# Values estimated by a neural network for possibly hypothetical materials (not first-principles results)

Task: estimate the ML-r2SCAN result for CaAc2ZnO5 in I4/mcm.
Answer: effective mass of holes 1.35 m₀